Estimates from a network trained on simulations for real and hypothetical materials.

ML-r2SCAN run on Ra3Cr2O9 in R-3c, neutral Cr vacancy, Cr-rich finished: defect formation energy = 10.6 eV
ML-r²SCAN+rVV10 on a learned potential's paths run on Fe3Co7 in C2/m, Co migration by the vacancy mechanism, path: the easiest finished: diffusion barrier = 1.2 eV
ML-r2SCAN run on RuO2 on InAs(110) finished: interface energy per unit area = -1.3 J m⁻²
ML-r²SCAN+rVV10 run on monoclinic V2NiSe7 in C2/m, No. 12, Va_Se^0 defect, Se-rich chemical potentials finished: defect formation energy = 0.7 eV
ML-HSE06 run on monoclinic Lu4MoW3O12 in Pm, No. 6 finished: estimated band gap Eg = 1.9 eV
an ML model of the study of adsorption in HSE06 (starting from r²SCAN's structures) run on Fe2PtMg in Immm, (112) surface finished: HSE06 ΔE_ads(H) = -0.7 eV
an ML model of a learned potential run on a-Ge28Ga22Si22Se28 finished: mass per unit volume = 4.4 g/cm3
ML-r²SCANh run on orthorhombic PbIn2O4 in Pna21, No. 33 (remark: without LO-TO splitting) finished: top zone-centre optical mode = 640 cm⁻¹
ML-r2SCAN run on orthorhombic Cs2CdGe in Cmcm, No. 63 finished: G-modulus = 6 GPa
ML-r²SCAN+rVV10 run on Ta5N6 (0001)/La2O2Te (101) stack, coincidence cell 3 (remark: this method failed a lab check) finished: work of separation = 1.7 J m⁻²
ML-r2SCAN run on rhombohedral CaHgAlNbO6 in R3, No. 146 finished: estimated band gap Eg = 2.8 eV
ML-HSE06 with spin–orbit coupling run on Al0.3125Ga0.6875As/Ge0.96875Sn0.03125 on InP(001) (remark: this method failed a lab check) finished: Ev(Al0.3125Ga0.6875As) - Ev(Ge0.96875Sn0.03125) = -0.7 eV
ML-PBEsol run on Hf6Ir7Zn16 in Fm-3m finished: G-modulus = 51 GPa
ML-r2SCAN run on monoclinic Ba12Hf8Co2Ni3Ag8 in C2/m, No. 12 finished: plasma frequency = 1.7 eV
ML-r2SCAN run on VPd2 on AlP (110) finished: interface energy per unit area = 0.4 J m⁻²
ML-r²SCAN+rVV10 run on amorphous Hf50La25Si25 oxide (remark: a learned potential made the glass) finished: density (d) = 6.9 g/cm3